Approximate values: calculated results with some random noise added.

Question: For the interface of In0.125Al0.875As0.8125Sb0.1875 with InP, (001) orientation, at the in-plane lattice constant of InP, what is the valence band step from the second layer to the first layer in approximate HSE06 + spin-orbit coupling? Answer: 0.40 eV.
Q: What is the approximate HSE06 + spin-orbit coupling valence band step from the second layer to the first layer for the interface of GaAsSb (50% Sb) with InP, (001) orientation, at the in-plane lattice constant of InP? A: 0.74 eV.
Note that the approximate HSE06 + spin-orbit coupling valence band step from the second layer to the first layer for the interface of GaN with InGaN (25% In), (0001) orientation, at the in-plane lattice constant of Mg0.1875Zn0.8125O (remark: this method failed a lab check: barrier for holes) is about -0.12 eV.
Property: valence band step from the second layer to the first layer; system: the interface of PbHfO3 with SrHfO3, (001) orientation, at the in-plane lattice constant of SrHfO3; approximate dielectric-dependent hybrid + spin-orbit coupling value: about 1.32 eV.
The approximate HSE06 + spin-orbit coupling number for the valence band step from the second layer to the first layer of In0.125Al0.875As0.0625Sb0.9375/In0.0625Al0.25Ga0.6875As0.375Sb0.625 on GaSb(110) is 0.1 eV.
When the interface of PbTiO3 with YGa0.5In0.5O3, (001) orientation, at the in-plane lattice constant of SrTiO3 is treated with approximate dielectric-dependent hybrid + spin-orbit coupling, the valence band step from the second layer to the first layer is about 1.1 eV.
